# Learned estimates of DFT results for possibly hypothetical materials (not simulated directly)

At the ML-RPBE level, a (02-21)-oriented Y2GaAg8 surface (R3c) shows an E_ad of N using RPBE of -0.5 eV.
According to ML-r2SCAN, the (10-10) surface of Cr2GaC (P63/mmc) has a r²SCAN adsorption energy of F of -0.9 eV.
According to ML-RPBE, a (103)-oriented HoIr2Ge2 surface (I4/mmm) has an E_ad of H using RPBE of -0.2 eV.
According to ML-RPBE, a (110)-oriented In8As7N surface (F-43m) has an E_ad of O using RPBE of 0.9 eV.
According to ML-r2SCAN, a (210)-oriented CeMoGe surface (Pnma) has a r²SCAN adsorption energy of F of -2.3 eV.
At the ML-r2SCAN level, the (-121) surface of NiCr3N2 (P1) shows a r²SCAN adsorption energy of S of -2.1 eV.
At the ML-RPBE level, a (001)-oriented Dy4Sn2C surface (I4/mmm) shows an E_ad of N using RPBE of -0.2 eV.
At the ML-r2SCAN level, a (100)-oriented LiSr2Ge3 surface (Pnnm) shows a r²SCAN adsorption energy of F of -2.7 eV.
According to an ML model of the study of adsorption in HSE06+D4 (starting from r2SCAN's structures), a (100)-oriented Fe2ZrSe3 surface (P21/m) has a CO adsorption energy (HSE06+D4) of -0.3 eV.
At the ML model of the study of adsorption in HSE06 (starting from r2SCAN's structures) level, a (110)-oriented Mg2YAl3Hf2O12 surface (I41/acd) shows a HSE06-calculated hydrogen adsorption energy ΔE_H of -0.4 eV.
According to ML-RPBE, a (130)-oriented Tb4MgS2 surface (Cmcm) has an E_ad of C using RPBE of 1.4 eV.
According to ML-RPBE, a (001)-oriented Ti4Mo2C5 surface (Fddd) has an E_ad of O using RPBE of -1.0 eV.
At the ML model of the study of adsorption in HSE06+D4 (starting from r2SCAN+rVV10's structures) level, a (111)-oriented Pt3Ga surface (Pm-3m) shows a HSE06-D4 E_ad of H of -0.8 eV.
According to an ML model of the study of adsorption in HSE06 (starting from r2SCAN's structures), a (110)-oriented BaMo2O7 surface (Pa-3) has a HSE06-calculated fluorine adsorption energy ΔE_F of 1.9 eV.
At the ML-r2SCAN level, a (111)-oriented MgNi4Pd surface (F-43m) shows a CO adsorption energy (r2SCAN) of -2.2 eV.
At the ML-RPBE level, a (310)-oriented CdSc2Se4 surface (Fd-3m) shows an E_ad of H using RPBE of 0.5 eV.
At the ML-RPBE level, a (110)-oriented K2FeP2 surface (Ibam) shows a *OH adsorption energy ΔE from RPBE of -0.7 eV.
At the ML-RPBE level, a (10-1)-oriented FePd6Au3 surface (P21/m) shows an E_ad of H using RPBE of -0.3 eV.
According to ML-r2SCAN, the (112) surface of Hf3Zr3Ti2Al16 (P4/mmm) has a CH3 adsorption energy (r2SCAN) of -0.1 eV.
According to ML-RPBE, a (101)-oriented MgNbAlAg3Te6 surface (P4/mmm) has an E_ad of H using RPBE of -0.2 eV.
At the ML model of the study of adsorption in HSE06+D4 (starting from r2SCAN's structures) level, a (0001)-oriented WZn surface (R-3m) shows an OH adsorption energy (HSE06+D4) of -0.5 eV.
According to ML-r2SCAN, a (101)-oriented VB4 surface (Pnnm) has a r²SCAN adsorption energy of H of -0.7 eV.
At the ML model of the study of adsorption in HSE06+D4 (starting from r2SCAN's structures) level, the (131) surface of CeHf5N6 (C2/m) shows a HSE06-D4 E_ad of S of -2.3 eV.
At the ML-RPBE level, a (110)-oriented Cu2ZnIn surface (Fm-3m) shows an E_ad of H using RPBE of 0.1 eV.
According to ML-r2SCAN, a (10-11)-oriented Au2Sb3 surface (P63/mmc) has a r²SCAN adsorption energy of O of 0.9 eV.
At the ML model of the study of adsorption in HSE06 (starting from r2SCAN's structures) level, a (001)-oriented Li2YSn4 surface (I4/mmm) shows a HSE06-calculated oxygen adsorption energy ΔE_O of -0.4 eV.
At the ML model of the study of adsorption in HSE06+D4 (starting from r2SCAN's structures) level, a (10-10)-oriented Ti5Nb5Sn7Pd3 surface (P-62m) shows an OH adsorption energy (HSE06+D4) of -2.1 eV.
According to an ML model of the study of adsorption in HSE06+D4 (starting from r2SCAN+rVV10's structures), a (11-22)-oriented Ti3B2 surface (P3121) has a HSE06-D4 E_ad of H of -1.5 eV.
At the ML-r2SCAN level, a (112)-oriented Pt3TlP surface (P4/nmm) shows a CO adsorption energy (r2SCAN) of -1.8 eV.
At the ML-RPBE level, a (10-14)-oriented ordered Hf0.8Ti0.2Zn surface (R3m) shows a *CO adsorption energy ΔE from RPBE of -2.6 eV.
At the ML-RPBE level, the (32-50) surface of V3O4 (P63/m) shows an E_ad of H using RPBE of -0.4 eV.
According to an ML model of the study of adsorption in HSE06+D4 (starting from r2SCAN's structures), a (111)-oriented Ag5ZnAl6 surface (Cmmm) has a HSE06-D4 E_ad of H of -0.1 eV.